Estimates for ideal, clean interfaces

| Compound | Theory | Remark | Work of separation [J m⁻²] |
|---|---|---|---|
| ScGe₂(010) [Cmcm] on Ba₃Nb₂O₈(011̄2) [R3̄m] | ML-r²SCAN+rVV10 | this method failed a lab check: work of separation | 1.1 |
| Nb₃Se₄(101̄0) [P6₃/m] on NbSe₃(001) [P2₁/m] | ML-r²SCAN+rVV10 | - | 1.4 |
| AuZn(100) [Pm3̄m] on Er(101̄1) [P6₃/mmc] | ML-r²SCAN+rVV10 | - | 3.41 |
| LaSn₃(100) [Pm3̄m] on TiAl(001) [P4/mmm] | ML-r²SCAN+rVV10 | - | 3.24 |
| P-1 Mg2V2O7(010) on I-42d CuInS2(101) | ML-r²SCAN+rVV10 | - | 0.44 |
| Ru(101̄0) [P6₃/mmc] on NdGa₂(0001) [P6/mmm] | ML-r²SCAN+rVV10 | - | 4.18 |
| MgB₂(101̄1) [P6/mmm] on Cu₂HgSiTe₄(001) [I4̄2m] | ML-r²SCAN+rVV10 | this method failed a lab check: work of separation | 0.97 |
| ZrGe(010) [Pnma] on WO₃(001) [P4/nmm] | ML-r²SCAN+rVV10 | this method failed a lab check: work of separation | 1.86 |
| SiO₂(101̄0) [P3₂21] on ZnPtF₆(011̄2) [R3̄] | ML-r²SCAN+rVV10 | - | 3.02 |
| Pm-3m NbIr3(110) on Cmcm TiSi2(010) | ML-r²SCAN+rVV10 | - | 5.04 |
| NdAlO₃(112̄0) [R3̄c] on YNiSb(110) [F4̄3m] | ML-r²SCAN+rVV10 | - | 1.43 |
| Pnma ZrPtGe(001) on P63/mmc NiSb(10-10) | ML-r²SCAN+rVV10 | - | 1.88 |
| NdPt₂(111) [Fd3̄m] on Ti₃SiC₂(0001) [P6₃/mmc] | ML-r²SCAN+rVV10 | - | 4.2 |
| Ba₂ZnSb₂(110) [Ibam] on Sr₄As₂O(110) [I4/mmm] | ML-r²SCAN+rVV10 | - | 0.78 |
| IrO₂(110) [P4₂/mnm] on CoSn(0001) [P6/mmm] | ML-r²SCAN+rVV10 | - | 2.71 |
| WC(101̄1) [P6̄m2] on Ni(111) [Fm3̄m] | ML-r²SCAN+rVV10 | - | 4.63 |
| Pm-3m RbCaF3(110) on P63/mmc GaS(0001) | ML-r²SCAN+rVV10 | - | 0.26 |
| Pbcn Mo2C(101) on Fm-3m LiI(110) | ML-r²SCAN+rVV10 | this method failed a lab check: work of separation | 1.03 |
| Sr₂Nb₂O₇(010) [Cmc2₁] on Si₃N₄(101̄0) [P6₃/m] | ML-r²SCAN+rVV10 | - | 1.79 |
| ZrRu(111) [Pm3̄m] on MgAl₂C₂(0001) [P3̄m1] | ML-r²SCAN+rVV10 | this method failed a lab check: work of separation | 2.76 |
| Ag(100) [Fm3̄m] on CuAu(110) [P4/mmm] | ML-r²SCAN+rVV10 | - | 2.46 |
| NbAs(001) [I4₁md] on SrGa₄(103) [I4/mmm] | ML-r²SCAN+rVV10 | - | 2.54 |
| Pt₃Sn(111)/Co-terminated CoSi(111) | ML-r²SCAN+rVV10 | this method has passed no lab check, and failed one on pairs that react | 3.07 |
| Pt₂Si(101) [I4/mmm] on ZrNi₃(101̄0) [P6₃/mmc] | ML-r²SCAN+rVV10 | - | 3.57 |
| Ir₂Si(010) [Pnma] on TbMg(100) [Pm3̄m] | ML-r²SCAN+rVV10 | - | 3.89 |
| La(001) on TiO2(110) (brookite structure) | ML-r²SCAN+rVV10 | this method failed a lab check: a work of adhesion's change between two substrates | 2.22 |
| ZrAl₃(001) [I4/mmm] on Co₂MnSi(111) [Fm3̄m] | ML-r²SCAN+rVV10 | - | 4.01 |
| Pmmn Cu3Sn(001) on R-3m SrCN2(11-20) | ML-r²SCAN+rVV10 | this method failed a lab check: work of separation | 0.69 |
| ZrMo₂(110) [Fd3̄m] on YF₃(010) [Pnma] | ML-r²SCAN+rVV10 | this method failed a lab check: work of separation | 1.04 |
| MoN(101̄0) [P6₃mc] on Cu₃TaSe₄(100) [P4̄3m] | ML-r²SCAN+rVV10 | this method failed a lab check: work of separation | 1.03 |
| GaN(112̄0) [P6₃mc] on Bi₂TeO₆(010) [Cmce] | ML-r²SCAN+rVV10 | - | 2.68 |
| CoGa(111) [Pm3̄m] on PtIn₂(111) [Fm3̄m] | ML-r²SCAN+rVV10 | - | 2.35 |